- La₅PtAg₂ (space group #55): ML-DFT-r2SCAN elastic tensor component C66 13 GPa